# Predictions of a model fitted to DFT for real and hypothetical materials (not simulated directly)

At the ML-r2SCAN+rVV10 with HSE06 band edges level, Ni(001) in contact with CaCO3(10−14) (calcite type) shows an n-type Schottky barrier height of 3.6 eV.
At the ML-r2SCAN+rVV10 with HSE06 band edges level, Au(111) in contact with CaF2(111) (fluorite type) shows an n-type Schottky barrier height of 4.8 eV.
At the ML-r2SCAN+rVV10 with HSE06 band edges level, K(110) on YF3(001) (β-YF3 structure) shows an n-type Schottky barrier height of 2.3 eV.
At the ML-r2SCAN+rVV10 with HSE06 band edges level, TiN(001) in contact with Ca-terminated CaZrO3(010) (orthorhombic perovskite type) shows an n-type Schottky barrier height of 0.9 eV.
According to ML-r2SCAN+rVV10 with HSE06 band edges, Au(111) in contact with Li2CO3(001) (zabuyelite type) has an n-type Schottky barrier height of 4.7 eV.
At the ML-r2SCAN+rVV10 with HSE06 band edges level, Ni(111) in contact with ZnAl2O4(001) (spinel type) shows an n-type Schottky barrier height of 2.7 eV.
At the ML-r2SCAN+rVV10 with HSE06 band edges level, La(111) in contact with Nb2O5(111) (B-type pentoxide type) shows an n-type Schottky barrier height of 0.3 eV.
At the ML-r2SCAN+rVV10 with HSE06 band edges level, Re(0001) on MgWO4(−111) (wolframite structure) shows an n-type Schottky barrier height of 0.9 eV.
According to ML-r2SCAN+rVV10 with HSE06 band edges, Ir(001) in contact with NaF(110) (rock salt type) has an n-type Schottky barrier height of 4.0 eV.
At the ML-r2SCAN+rVV10 with HSE06 band edges level, V(110) on Sb2O3(100) (valentinite structure) shows an n-type Schottky barrier height of 1.0 eV.
At the ML-r2SCAN+rVV10 with HSE06 band edges level, Ga(010) in contact with LaInO3(010) (orthorhombic perovskite type) shows an n-type Schottky barrier height of 1.5 eV.
According to ML-r2SCAN+rVV10 with HSE06 band edges, Os(0001) in contact with Mg2SiO4(100) (olivine type) has an n-type Schottky barrier height of 3.7 eV.
According to ML-r2SCAN+rVV10 with HSE06 band edges, Ta(110) in contact with Sc2O3(110) (bixbyite type) has an n-type Schottky barrier height of 1.5 eV.
According to ML-r2SCAN+rVV10 with HSE06 band edges, Bi(0001) in contact with YAlO3(001) (orthorhombic perovskite type) has an n-type Schottky barrier height of 3.8 eV.
At the ML-r2SCAN+rVV10 with HSE06 band edges level, NiAl(110) in contact with CaTiO3(001) (orthorhombic perovskite type) shows an n-type Schottky barrier height of 0.1 eV.
At the ML-r2SCAN+rVV10 with HSE06 band edges level, Ir(111) in contact with LaOBr(001) (matlockite type) shows an n-type Schottky barrier height of 2.1 eV.
According to ML-r2SCAN+rVV10 with HSE06 band edges, Pd(001) in contact with BaWO4(101) (scheelite type) has an n-type Schottky barrier height of 3.0 eV.
According to ML-r2SCAN+rVV10 with HSE06 band edges, Na(110) on LaOCl(001) (matlockite structure) has an n-type Schottky barrier height of 0.5 eV.
According to ML-r2SCAN+rVV10 with HSE06 band edges, Rh(001) in contact with LaInO3(100) (orthorhombic perovskite type) has an n-type Schottky barrier height of 1.7 eV.
At the ML-r2SCAN+rVV10 with HSE06 band edges level, Co(0001) in contact with Li2CO3(001) (zabuyelite type) shows an n-type Schottky barrier height of 4.3 eV.
At the ML-r2SCAN+rVV10 with HSE06 band edges level, In(101) in contact with Al2O3(100) (β-gallia structure) shows an n-type Schottky barrier height of 2.4 eV.
According to ML-r2SCAN+rVV10 with HSE06 band edges, Rh(001) in contact with AlPO4(10−12) (berlinite type) has an n-type Schottky barrier height of 3.2 eV.
At the ML-r2SCAN+rVV10 with HSE06 band edges level, NiAl(110) in contact with MgGa2O4(001) (spinel type) shows an n-type Schottky barrier height of 1.3 eV.
According to ML-r2SCAN+rVV10 with HSE06 band edges, Sn(100) in contact with BaO-terminated BaSnO3(001) (cubic perovskite type) has an n-type Schottky barrier height of -0.4 eV.
According to ML-r2SCAN+rVV10 with HSE06 band edges, Ni(111) in contact with CaCO3(10−14) (calcite type) has an n-type Schottky barrier height of 3.7 eV.
According to ML-r2SCAN+rVV10 with HSE06 band edges, Ag(111) in contact with LiTaO3(11−20) (lithium niobate type) has an n-type Schottky barrier height of 1.2 eV.
According to ML-r2SCAN+rVV10 with HSE06 band edges, Ni(111) in contact with LiYF4(101) (scheelite type) has an n-type Schottky barrier height of 4.3 eV.
According to ML-r2SCAN+rVV10 with HSE06 band edges, Ca(001) in contact with NaTaO3(001) (orthorhombic perovskite type) has an n-type Schottky barrier height of -0.2 eV.
According to ML-r2SCAN+rVV10 with HSE06 band edges, Cu3Au(111) in contact with MgF2(110) (rutile type) has an n-type Schottky barrier height of 3.1 eV.
According to ML-r2SCAN+rVV10 with HSE06 band edges, Co(0001) on ThO2(110) (fluorite structure) has an n-type Schottky barrier height of 3.0 eV.
According to ML-r2SCAN+rVV10 with HSE06 band edges, RuAl(110) on ScPO4(100) (zircon structure) has an n-type Schottky barrier height of 2.1 eV.
At the ML-r2SCAN+rVV10 with HSE06 band edges level, Al(001) in contact with NaTaO3(010) (orthorhombic perovskite type) shows an n-type Schottky barrier height of 0.1 eV.